## CsY₃At₁₀ [Fm3̄m, No. 225]
ML-r2SCAN results
vibrational free energy (100 K): -3.1 meV/atom

## lithium aluminum hydride LiAlH₃ [P2₁/m, No. 11]
ML-r2SCAN+rVV10 results
vibrational free energy (100 K): 142.3 meV/atom

## Sr₂Ca₅Bi₃As₃O₁₁ [Immm, No. 71]
ML-r2SCAN results
vibrational free energy (100 K): 44.3 meV/atom

## niobium vanadium silver germanide Nb₁₀V₃AgGe₇ [P1̄, No. 2]
ML-r2SCAN results
vibrational free energy (100 K): 33.0 meV/atom

## barium yttrium silver telluride BaYAgTe₃ [Cmcm, No. 63]
ML-r2SCAN+rVV10 results
vibrational free energy (100 K): 8.3 meV/atom

## intermetallic Cu₂TiIn [Fm3̄m, No. 225]
ML-r2SCAN results
vibrational free energy (100 K): 23.9 meV/atom

## Ca2GeAsN [P21/m]
ML-r2SCAN results
vibrational free energy (100 K): 37.3 meV/atom

## RbCr(MoO4)2 [P-3]
ML-r2SCAN+U results
vibrational free energy (100 K): 67.1 meV/atom

## CaEr2NiO5 [Immm]
ML-r2SCAN+U results
vibrational free energy (100 K): 53.7 meV/atom

## La6In2Sb [P-62m]
ML-r2SCAN+rVV10 results
vibrational free energy (100 K): 4.6 meV/atom

## yttrium tungsten silicide YWSi [P1, No. 1]
ML-r2SCAN results
vibrational free energy (100 K): 33.6 meV/atom

## K3Na4GdCo3O11 [P21]
ML-r2SCAN results
vibrational free energy (100 K): 51.1 meV/atom

## Mg2ZrO4 [Fd-3m]
ML-r2SCAN results
vibrational free energy (100 K): 69.5 meV/atom

## mercury manganese zirconium oxide Hg₂MnZrO₆ [Fm3̄m, No. 225]
ML-r2SCAN+U results
vibrational free energy (100 K): 54.8 meV/atom

## Pb₂TiO₃(SO₃) [P6₁, No. 169]
ML-r2SCAN results
vibrational free energy (100 K): 64.8 meV/atom

## IrPTe [P2₁3, No. 198]
ML-r2SCAN results
vibrational free energy (100 K): 39.1 meV/atom